Formula	Symmetry	Method	S-wave velocity V_S [km/s]
monoclinic Sr2LaTaS6	P21/c, No. 14	ML-DFT-r2SCAN	2.5